Crystal	Space group	Case	Method	Remark	Result
BaTiO3/NaTa0.5Sb0.5O3 on BaSn0.25Ti0.75O3(001)	-	-	an ML model of a dielectric-dependent hybrid + spin-orbit coupling	this method failed a lab check	valence-band offset (BaTiO3 minus NaTa0.5Sb0.5O3) 0.7 eV
BeP2	C2/c, no. 15	O-on-P substitution	ML-r²SCAN with HSE06 band edges	further charges may be stable	(+/0) CTL above the VBM 0.3 eV
NaTaO3	R-3, no. 148	neutral O vacancy, O-rich	ML-DFT (r2SCAN)	-	defect formation energy 6.4 eV
monolayer antimonene on NiSi2(111)	-	-	ML-r²SCAN+rVV10	-	unrelaxed work of separation W_sep 0.8 J m-2
Ca2Mg14MnNiO19	P-1, no. 2	-	ML-r²SCAN+U and HSE06	-	optical dielectric constant 3.4
h-BN monolayer supported on RhTe2	-	-	ML-r²SCAN+rVV10 with HSE06 band edges	this method failed a lab check	barrier height ΦBn 3.8 eV
WOxNy glass (O:N = 65:35)	-	-	ML-r²SCAN+rVV10	a learned potential made the glass	tensile modulus 82 GPa
Mg6Ti2Al7O20	P2/m	-	ML-DFT (r2SCAN)	-	bulk modulus B0 196 GPa
Zn2Co2Si2N	C2/m, no. 12	-	ML-DFT (r2SCAN)	-	shear modulus μ 66 GPa
Si–N glass (91 at.% Si and 9 at.% N, mass density 2.416 g cm⁻³)	-	-	ML-DFT (r2SCAN)	a learned potential made the glass	static relative permittivity εr 17
A15 Nb3Au(111) contact to rhombohedral GeTe(11-20)	-	-	ML-r²SCAN+rVV10 with HSE06 band edges	this method failed a lab check	barrier height ΦBn 0.6 eV
HgCdTe2	Pmn21	Hg on Te's site	ML-hybrid DFT (HSE06)	further charges may be stable	(+/0) CTL above the VBM 0.6 eV
CaY2S4	Pnma	F on S's site	ML-hybrid DFT (HSE06)	further charges may be stable	(+/0) CTL above the VBM 2.6 eV
Cu5Sn	P2/c, no. 13	(100) surface	ML-DFT (r2SCAN)	-	surface energy 1.1 J m-2
Ru(0001) on top of MoO3(100)	-	-	ML-r²SCAN+rVV10	this method failed a lab check	interfacial cleavage energy 1.3 J m-2
CaIn11W	C2/m, no. 12	-	ML-DFT (r2SCAN)	-	ΔHf 0.0 eV per atom